Estimates, from a fitted model

For each compound: ML-estimated room-temperature thermal conductivity [W/(m K)]; ML-estimated formation enthalpy [eV/atom]; ML-estimated Young modulus [GPa]; ML-estimated highest optical phonon frequency [cm⁻¹]
iodine(III) fluoride | 1.1 -1.33 23 600
CeSbS₂O | 0.9 -1.90 75 480
RbY(TeO₄)₂ | 2.6 -1.93 90 820
InMnSc | 5.4 -0.37 110 250
Zn3Cr2Si3As8 | 4.1 -0.23 100 430
CaCo6Ge4 | 13 -0.33 200 350
Ge0.8Pt0.2F2 | 1.1 -2.16 34 640
TlAlTe₂ | 0.61 -0.52 36 340
NaVCdSi₃O₁₀ | 2.3 -2.66 120 1100
Mg₂Sn₀.₈Si₀.₂ | 3.8 -0.25 80 250
lead disulfide | 1.5 -0.36 63 470
BaIn4Se7 | 0.56 -0.95 43 240
Cs2MnO2 | 1.1 -1.65 34 510
Hg₂BiF₇ | 0.62 -1.88 52 460
Ho₂Zr₂O₇ | 1.9 -3.84 230 790
LiNb(AsO₄)₂ | 3.1 -1.97 90 1000
Mg₈Ge₃C | 4.2 -0.28 120 340
Eu₂Ge₂S₇ | 1.5 -1.22 52 440
dinickel germanide | 22 -0.31 130 290
BaZrSb₂ | 3.2 -1.00 70 190
Ba₂ZrIn₆SnO₁₅ | 2.0 -2.35 150 750
Zn₂Ge | 21 -0.04 90 190
KYb₂ | 1.7 0.00 13 120
Zr1.12Ir0.245Rh0.735Sb0.9 | 6.7 -1.05 170 240
Ca₀.₇₉Ba₀.₂₁SnO₃ | 3.2 -2.61 220 750
BaZrTl₆Ge₆S₁₈ | 0.49 -0.70 34 450
N₃.₈As₀.₂ | 1.6 0.47 7.2 2500
ZrCdS₃ | 1.7 -1.37 66 360
Li₂TiMoO₆ | 2.8 -2.54 140 880
CaB6H2O11 | 2.9 -2.53 90 2500
In₀.₄Sc₀.₆GeTe₃ | 0.8 -0.55 40 300
Rb₂NaRhI₂F₁₆ | 0.68 -2.05 27 620